Values estimated by a neural network (not first-principles results)

formula & symmetry & system & method & remark & result \\
\hline
Cu$_{2}$BeSnSeS$_{3}$ & P1 & Be monovacancy & ML-hybrid DFT (HSE06) & further charges may be stable & charge-state transition level (−/0) referenced to the VBM 0.2 eV \\
Pa2OF8 & C2/m & Pa and F on each other's sites, charge: 0 & ML-DFT (r2SCAN) & - & defect formation energy E$_{form}$ of a closely spaced antisite pair 6.5 eV \\
NaCrGeMo$_{3}$Se$_{7}$ & Cmmm & - & ML-r²SCAN+rVV10 & - & predicted band gap 0.2 eV \\
germanium–Hg$_{0.1875}$Zn$_{0.8125}$S$_{0.6875}$Se$_{0.125}$Te$_{0.1875}$ heterointerface, coherently strained to (001)-oriented GaAs & - & - & ML-HSE06 with spin–orbit coupling & this method failed a lab check & VBO (first layer − the second layer) 1.2 eV \\
CaY$_{5}$Ir$_{4}$ & C2/m & - & ML-DFT (r2SCAN) & - & predicted band gap 0.0 eV \\
CsIrBaO$_{6}$ & P312 & - & ML-DFT (r2SCAN) & - & CBM effective mass 3 m₀ \\
silver antimonate–barium titanate heterointerface, coherently strained to (001)-oriented BaSn$_{0.25}$Ti$_{0.75}$O$_{3}$ & - & - & an ML model of a dielectric-dependent hybrid with spin–orbit coupling & this method failed a lab check & VBO (first layer − the second layer) 0.3 eV \\
InNiBiMoO$_{4}$ & R3m & neutral In monovacancy, indium chemical potential at its upper limit & ML-DFT (r2SCAN) & - & E$_{form}$ 0.6 eV \\
MnZr deposited on a-ZrO$_{2}$, with 7 O/nm² at the interface & - & - & ML-DFT (r2SCAN) & a learned potential made the glass & work of separation W$_{sep}$ without relaxation 3.4 J/m² \\
Bi2Se3 & C2/m & Se on Bi's site & ML-DD-RSH-CAM & further charges may be stable & charge-state transition level (0/+) referenced to the VBM 0.5 eV \\
titanium trisulfide (001) (P2$_{1}$/m)/VFeSb(110) (F-43m) heterojunction & - & - & ML-r²SCAN+rVV10 with HSE06 band edges & - & VBO (film − the substrate) 0.1 eV \\
Y$_{12}$Al$_{2}$In$_{4}$P$_{3}$ & P4$_{2}$/mcm & - & ML-DFT (PBEsol) & - & intrinsic resistivity at 300 K 150 micro-ohm cm \\
Mg$_{2}$ZnS$_{3}$(110) slab & Cmc2$_{1}$ & - & ML-DFT (r2SCAN) & - & surface energy γ 0.6 J/m² \\
AgSb$_{2}$Se$_{4}$(11-2) slab & C2/m & - & ML-DFT (r2SCAN) & - & surface energy γ 0.2 J/m² \\
Sn & I4$_{1}$/amd & dilute solid solution of nickel & ML-DFT (r2SCAN) & - & solution energy referenced to the solute's elemental chemical potential 0.6 eV \\
K$_{2}$RbPaF$_{8}$ & I-4m2 & - & ML-DFT (r2SCAN) & - & hole effective mass m$_{h}$* 18 m₀ \\
Lu$_{3}$AgGeS$_{7}$(11-20) slab & P6$_{3}$ & from the bulk band edges & ML-hybrid DFT (HSE06) & - & VBM depth below vacuum 5.6 eV \\
Ba2Sn4Se3O3 & P-62m & - & ML-DFT (r2SCAN) & - & r2SCAN electronic dielectric constant 7.5 \\
amorphous 54.3SiO$_{2}$·15.6Al$_{2}$O$_{3}$·30.1PbO & - & - & ML-r²SCAN with HSE06's shift & a learned potential made the glass; this method failed a lab check & predicted Tauc optical gap 4.5 eV \\
Re in Ni at 900 K & - & - & ML-DFT (r2SCAN) & - & Gibbs free energy of grain boundary segregation -0.2 eV \\
Ti$_{78}$Zr$_{11}$B$_{11}$ metallic glass & - & - & ML-DFT (r2SCAN) & a learned potential made the glass & energy of formation 0.0 eV/atom \\
β-Al$_{1.25}$In$_{0.25}$Ga$_{0.5}$O$_{3}$–β-Ga$_{1.5}$Al$_{0.5}$O$_{3}$ heterointerface, coherently strained to (001)-oriented β-Al$_{0.75}$Ga$_{1.25}$O$_{3}$ & - & - & an ML model of a dielectric-dependent hybrid with spin–orbit coupling & this method failed a lab check & VBO (first layer − the second layer) -0.2 eV \\
BaWO$_{4}$-II & - & Sn substituting for O & ML-r²SCAN with HSE06 band edges & further charges may be stable & charge-state transition level (0/+) referenced to the VBM 3.4 eV \\
KAgMoIrO$_{5}$ & P-4 & - & ML-DFT (r2SCAN) & - & predicted band gap 0.1 eV \\